Estimated by a model fitted to DFT

formula	symmetry	system	theory	remark	result
monoclinic hafnium(IV) oxide	P2$_1$/c	Si–Ba complex (Si$_{\mathrm{O}}$–Ba$_{\mathrm{Hf}}$)	estimated HSE06	shallow levels aren't counted	(+6/+4) defect level above the top of the valence band 0.65 eV
4H-SiC	P63mc	Ge on C's site next to interstitial Si	surrogate HSE06	shallow levels aren't counted	(0/-1) defect level above the top of the valence band 3.02 eV
gallium mononitride (GaN)	-	interstitial vanadium atom complexed with Mg substituting for Ga	ML-predicted HSE06	shallow levels aren't counted	(+1/0) defect level above the top of the valence band 2.61 eV
elemental silicon (Si)	-	Cr–P complex (Cr$_{\mathrm{i}}$–P$_{\mathrm{Si}}$)	surrogate HSE06	shallow levels aren't counted	(+2/+1) defect level above the top of the valence band 0.57 eV
alpha-quartz SiO2	P3221	Sb on Si's site next to interstitial O	ML-HSE06	shallow levels aren't counted	(0/-1) defect level above the top of the valence band 2.82 eV